Machine-learning estimates, not calculations

Calculations on the W$_{B}$–V$_{B}$ pair in hexagonal BN with ML-estimated hybrid DFT (HSE06) yield a pairing energy (positive = bound) for E$_F$ at midgap of 3.8 eV.
Calculations on Lu$_{i}$ migration in Si$_2$N$_2$O (No. 36) (orthorhombic, charge state +3) with ML-DFT (r2SCAN) yield a migration barrier of 1.38 eV.
With ML-estimated hybrid DFT (HSE06), we obtain for the As$_{C}$–Na$_{i}$ pair in zincblende SiC a pairing energy (positive = bound) for E$_F$ at the CBM of -0.28 eV.
Calculations on the Sn$_{La}$–Zn$_{Al}$ pair in rhombohedral LaAlO$_3$ (No. 167) with ML-predicted hybrid DFT (HSE06) yield a pairing energy (positive = bound) for E$_F$ at midgap of 0.39 eV.
Calculations on the La$_{Hf}$–Mo$_{Hf}$ pair in ferroelectric orthorhombic HfO$_2$ with surrogate hybrid DFT (HSE06) (remark: shallow levels aren't counted) yield an E(−5/−7) - E$_{VBM}$ of 6.05 eV.
Calculations on Fe migration by the vacancy mechanism in TiO2 (I41/amd) (anatase, on Ti's site, paired with a vacancy of Ti, charge -5) with estimated DFT (r2SCAN) yield a migration barrier of 2.08 eV.
With ML-predicted hybrid DFT (HSE06), we obtain for Be on Al's site next to P on Al's site in α-Al2O3 (R-3c) a pairing energy (positive = bound) for Be$_{Al}^{-1}$ + P$_{Al}^{+2}$ -> (Be$_{Al}$-P$_{Al}$)$^{+1}$ of 1.29 eV.
With ML-estimated hybrid DFT (HSE06), we obtain for the Li$_{Si}$–C$_{i}$ pair in quartz (SiO$_2$) (No. 154) a pairing energy (positive = bound) for E$_F$ at the CBM of -2.59 eV.
With estimated hybrid DFT (HSE06), we obtain for the As$_{F}$–V$_{F}$ pair in CaF$_2$ (No. 225) (remark: shallow levels aren't counted) an E(0/−1) - E$_{VBM}$ of 5.29 eV.
Calculations on the As$_{O}$–Sc$_{In}$ pair in bixbyite In$_2$O$_3$ (No. 206) with surrogate hybrid DFT (HSE06) yield a pairing energy (positive = bound) for As$_{O}^{+5}$ + Sc$_{In}^{0}$ -> (As$_{O}$-Sc$_{In}$)$^{+5}$ of 0.49 eV.
With estimated hybrid DFT (HSE06), we obtain for the Ga$_{Zr}$–Te$_{O}$ pair in m-ZrO$_2$ a pairing energy (positive = bound) for Ga$_{Zr}^{+1}$ + Te$_{O}^{+6}$ -> (Ga$_{Zr}$-Te$_{O}$)$^{+7}$ of 2.48 eV.
Calculations on the Fe$_{Ti}$–La$_{Ti}$ pair in tetragonal SrTiO$_3$ (No. 140) with ML-predicted hybrid DFT (HSE06) (remark: shallow levels aren't counted) yield an E(−2/−3) - E$_{VBM}$ of 3.16 eV.
With estimated hybrid DFT (HSE06), we obtain for Al on In's site next to As on P's site in zinc-blende InP (F-43m) a pairing energy (positive = bound) for neutral pair from neutral constituents of -0.01 eV.
With surrogate hybrid DFT (HSE06), we obtain for B on Ga's site next to Si on N's site in wurtzite GaN (P63mc) a pairing energy (positive = bound) for B$_{Ga}^{0}$ + Si$_{N}^{+5}$ -> (B$_{Ga}$-Si$_{N}$)$^{+5}$ of 2.76 eV.
Calculations on Cr migration by the interstitial mechanism in BeO (P63mc) (wurtzite, charge +1) with surrogate DFT (r2SCAN) yield a migration barrier of 1.33 eV.
Calculations on Cl$_{i}$ migration in Y$_2$O$_3$ (No. 206) (bixbyite, charge state -1) with ML-estimated DFT (r2SCAN) yield a migration barrier of 1.57 eV.